Values estimated by a neural network for known or invented materials (not simulated directly).

Task: estimate the ML-r²SCAN+rVV10 result for Ce2 I2 Se1 [R-3m].
Answer: E_coh per atom 4.63 eV atom⁻¹